ML estimates (not calculations):

tetragonal RbAl(NH₂)₄ (space group P4/n), absolute temperature 300 K
functional: ML-DFT-r2SCAN
median group velocity of heat-carrying phonons: 2.3 km s⁻¹

tetragonal TiUAu intermetallic (space group P4/nmm)
functional: ML-DFT-r2SCAN
C44: 47 GPa